Values estimated by a neural network for possibly hypothetical materials (not simulated directly):

formula & functional & remark & electron Schottky barrier [eV] \\
\hline
Fm-3m YB12(111) on P-3m1 AgScSe2(10-12) & ML-r2SCAN+rVV10 with HSE06 band edges & this method failed a lab check & 0.6 \\
Ag(100) (Fm-3m)/InTaO4(110) (P2/c) Schottky contact & ML-r2SCAN+rVV10 with HSE06 band edges & this method failed a lab check & 2.1 \\
TiN(100) (Fm-3m)/SnO2(100) (P4_2/mnm) Schottky contact & ML-r2SCAN+rVV10 with HSE06 band edges & this method failed a lab check & -0.5 \\
TaB2(10-11) (P6/mmm)/InGaAs2(112) (P-4m2) [zincblende (110)] Schottky contact & ML-r2SCAN+rVV10 with HSE06 band edges & this method failed a lab check & -0.1 \\
TaNi3(100) (Pmmn)/ScBO3(10-14) (R-3c) Schottky contact, lattice match 2 & ML-r2SCAN+rVV10 with HSE06 band edges & this method failed a lab check & 2.0 \\
Ru(0001) (P6_3/mmc)/GaPO4(0001) (P3_121) Schottky contact & ML-r2SCAN+rVV10 with HSE06 band edges & this method failed a lab check & 2.3 \\
Fm-3m ThP(100) on P-421m BaTe3(100) & ML-r2SCAN+rVV10 with HSE06 band edges & this method failed a lab check & 0.5 \\
W(110) (Im-3m)/Ag2ZnSnS4(103) (I-42m) Schottky contact & ML-r2SCAN+rVV10 with HSE06 band edges & this method failed a lab check & 0.5 \\
Be(10-10) (P6_3/mmc)/Sr2GeSe4(100) (Ama2) Schottky contact, lattice match 4 & ML-r2SCAN+rVV10 with HSE06 band edges & this method failed a lab check & 0.7 \\
NiSb(10-11) (P6_3/mmc)/CaGe2O5(10-1) (P-1) Schottky contact & ML-r2SCAN+rVV10 with HSE06 band edges & this method failed a lab check & 1.5 \\
Os(0001) (P6_3/mmc)/CdO(100) (Fm-3m) Schottky contact, lattice match 2 & ML-r2SCAN+rVV10 with HSE06 band edges & this method failed a lab check & -1.0 \\
CoGa3(111) (P4_2/mnm)/HfO2(100) (P4_2/nmc) Schottky contact & ML-r2SCAN+rVV10 with HSE06 band edges & this method failed a lab check & 2.3 \\
Mg(0001) (P6_3/mmc)/CaI2(0001) (P-3m1) Schottky contact & ML-r2SCAN+rVV10 with HSE06 band edges & this method failed a lab check & 1.1 \\
Be(0001) (P6_3/mmc)/ZrMo2O8(001) (C2/c) Schottky contact & ML-r2SCAN+rVV10 with HSE06 band edges & this method failed a lab check & 0.4 \\
LaNi2(110) (Fd-3m)/ScTaO4(010) (P2/c) Schottky contact & ML-r2SCAN+rVV10 with HSE06 band edges & this method failed a lab check & 1.1 \\
P-3m1 Sb2Te(0001) on R-3 ZnSnF6(01-12) & ML-r2SCAN+rVV10 with HSE06 band edges & this method failed a lab check & 0.1 \\